Estimates, from a fitted model

For each compound: ML-estimated static relative permittivity; ML-estimated average atomic volume [Å³]
Zr9Mn4O26 = 27.4 11.06
As6K4Mg7O24 = 7.4 13.43
B3O10PrSr4 = 11.1 14.02
AlAs2F12 = 3.97 13.77
Co2O5Te = 11.1 11.13
Ca4GdO10Y3 = 18.2 14.39
Ba2CrF13Fe3 = 8.9 13.89
Hf2O15Pb5Zr3 = 165 14.32
CNS (space group R3m, no. 160) = 4.19 18.56
AsNa = 14.6 24.3
ZnS0.6O0.4 = 9.0 16.43
CaNd2Sm2PdO8 = 21.2 14.12
IO6SmTi (space group Pnma, no. 62) = 23.2 13.94
LiH5C3SN2O4 = 4.74 10.26
Ba3F8Mn = 10.2 16.71
GeO6Sn2 = 13.2 10.99
Ba7.2Co1.8Au2O12 = 14.5 16.86
PbZr0.1Ti0.9O3 = 117 12.99
InTa0.96Nb0.04O4 = 20.0 11.90
AlBe2GeO7Pr = 10.2 10.70
YSb2O4I (space group P21/c) = 20.5 18.31
Cs2H4HgO2S2 = 8.8 19.88
O4SbY = 13.3 12.62
Ni3O11S2Se = 6.7 11.21